ML-r²SCAN predicts that Ru2WO7 (space group #4) has a compression modulus of 192 GPa.

ML-r2SCAN+rVV10 gives K3La2BiS6 (space group #12) a compression modulus of 42.6 GPa.

ML-r²SCAN predicts that Be5Cu9Si10 (space group #123) has a compression modulus of 131 GPa.

ML-r²SCAN predicts that Ba2Mg3O5 (space group C2/m) has a compression modulus of 94 GPa.

ML-GGA-PBEsol predicts that Cr3Fe2N5 (space group #156) has a compression modulus of 303 GPa.

ML-r²SCAN predicts that Zr7WC16 (space group #191) has a compression modulus of 240 GPa.

ML-r2SCAN+rVV10 gives Ni4Te3Se5 (space group P1) a compression modulus of 68 GPa.

ML-r²SCAN predicts that La3Zr4Pt14Rh10Au3 (space group F-43m) has a compression modulus of 200 GPa.

ML-r²SCAN gives BLiNa2Te2F2 (space group #99) a compression modulus of 30.8 GPa.

ML-r²SCAN predicts that W4MnSi2 (space group #71) has a compression modulus of 264 GPa.

ML-r²SCAN gives Ti2GaN (space group R-3m) a compression modulus of 167 GPa.

ML-r²SCAN predicts that Mo3Fe3Al2 (space group #160) has a compression modulus of 184 GPa.